ML estimates for real and hypothetical materials.

formula; symmetry; theory; absorption of a small sphere in water (400 to 700 nm) [μm²/μm³]
SnTi4N3; P63/mmc; ML-r2SCAN; 20.5
monoclinic Al₂BiLa₄N₂; #12; ML-r²SCAN+rVV10; 15.4
rhombohedral Au₅Pt₃Hg₂CuSr₁₂; #160; ML-r2SCAN; 37.9
orthorhombic Al₂Au₁₂Ag₅; #71; ML-r2SCAN; 29.2